Machine-learning estimates, not calculations

crystal & method & remark & work of separation [J/m²] \\
\hline
TaO2(101)/PtGe(001) junction & ML-r2SCAN+rVV10 & - & 1.54 \\
CuAu(101)/TiN(001) & ML-r2SCAN+rVV10 & this method has passed no lab check, and failed one on pairs that react & 1.63 \\
Ta(110)/YB6(111) & ML-r2SCAN+rVV10 & this method has passed no lab check, and failed one on pairs that react & 4.38 \\
AlB2-type YSi2(11-20)/Ge(111) junction & ML-r2SCAN+rVV10 & this method failed a lab check: work of separation & 1.49 \\